Machine-learning estimates, not calculations

We ran ML-predicted r2SCAN+rVV10 on Fm-3m Al(100) on Pnma LaScO3(100) (remark: this method failed a lab check: work of separation) and found that its separation work is 1.28 J m-2.

We ran ML-predicted r2SCAN+rVV10 on I4/mmm In(101) on Fddd Sc2S3(001) (remark: this method failed a lab check: work of separation) and found that its separation work is 0.63 J m-2.

When a cubic CdF₂(111)/monoclinic Y₂GeO₅(201̄) junction is calculated with ML-predicted r2SCAN+rVV10, the separation work is 1.45 J m-2.

We ran ML-predicted r2SCAN+rVV10 on a fcc Cu(111)/trigonal CaCd₂Sb₂(011̄1) junction (remark: this method failed a lab check: work of separation) and found that its separation work is 1.46 J m-2.

We ran ML-predicted r2SCAN+rVV10 on P63/mmc WB2(0001) on P6/mmm ScB2(10-11) and found that its separation work is 4.32 J m-2.

We ran ML-predicted r2SCAN+rVV10 on a hexagonal Mg(0001)/hexagonal HfB₂(0001) junction and found that its separation work is 4.03 J m-2.

When a tetragonal Sn(100)/face-centered cubic Rh(100) junction is calculated with ML-predicted r2SCAN+rVV10, the separation work is 3.58 J m-2.

We ran ML-predicted r2SCAN+rVV10 on Ag(001) deposited on rutile-type SiO₂(110) (remark: this method failed a lab check: a work of adhesion's change between two substrates) and found that its ideal work of separation (W_sep) is 0.76 J m-2.

We ran ML-predicted r2SCAN+rVV10 on Mg(0001) deposited on VN(001) (remark: this method has passed no lab check, and failed one on pairs that react) and found that its ideal work of separation (W_sep) is 1.5 J m-2.

We ran ML-predicted r2SCAN+rVV10 on a monoclinic AlNbO₄(201̄)/cubic ZnS(110) junction and found that its separation work is 0.34 J m-2.

We ran ML-predicted r2SCAN+rVV10 on a B2 TbZn(100)/full-Heusler Co₂MnGe(100) junction and found that its separation work is 3.98 J m-2.

When a cubic YPd₃(111)/face-centered cubic Al(111) junction is calculated with ML-predicted r2SCAN+rVV10, the separation work is 3.36 J m-2.

We ran ML-predicted r2SCAN+rVV10 on C2/m TaSb2(10-1) on Pm-3m NdHg(111) and found that its separation work is 2.02 J m-2.

We ran ML-predicted r2SCAN+rVV10 on Mo(110) on TaSi2(0001) (C40 structure) (remark: this method has passed no lab check, and failed one on pairs that react) and found that its ideal work of separation (W_sep) is 4.88 J m-2.

When a cubic FeCo(110)/orthorhombic LaLuO₃(100) junction is calculated with ML-predicted r2SCAN+rVV10 (remark: this method failed a lab check: work of separation), the separation work is 1.72 J m-2.

We ran ML-predicted r2SCAN+rVV10 on P63/mmc Pt2Si3(10-10) on I-42m Cu2CdSnS4(001) (remark: this method failed a lab check: work of separation) and found that its separation work is 0.84 J m-2.

We ran ML-predicted r2SCAN+rVV10 on CuPd(110) deposited on Mo₂N(101) (remark: this method has passed no lab check, and failed one on pairs that react) and found that its ideal work of separation (W_sep) is 3.24 J m-2.

We ran ML-predicted r2SCAN+rVV10 on a CrB-type NiB(111)/tetragonal MoO₂(100) junction and found that its separation work is 1.01 J m-2.

When Pd(111) on GaPO4(01−12) (berlinite structure) is calculated with ML-predicted r2SCAN+rVV10 (remark: this method failed a lab check: a work of adhesion's change between two substrates), the ideal work of separation (W_sep) is 1.01 J m-2.

We ran ML-predicted r2SCAN+rVV10 on an orthorhombic Sc₂Se₃(001)/cubic perovskite KMgH₃(110) junction and found that its separation work is 0.92 J m-2.

When Fm-3m KBr(100) on Cmce P(010) is calculated with ML-predicted r2SCAN+rVV10, the separation work is 0.25 J m-2.

We ran ML-predicted r2SCAN+rVV10 on a tetragonal AgAlS₂(101)/orthorhombic RbO(001) junction and found that its separation work is 0.36 J m-2.

We ran ML-predicted r2SCAN+rVV10 on a rhombohedral PdCoO₂(0001)/body-centered cubic Na(110) junction and found that its separation work is 3.54 J m-2.

We ran ML-predicted r2SCAN+rVV10 on a hexagonal TiB₂(101̄2)/cubic C(111) junction (remark: this method failed a lab check: work of separation) and found that its separation work is 5.47 J m-2.